{"compound": "As3BBe2Si2", "space_group": "C2", "method": "ML-r2SCAN meta-GGA", "intensity of the strongest infrared line [km/mol]": 284}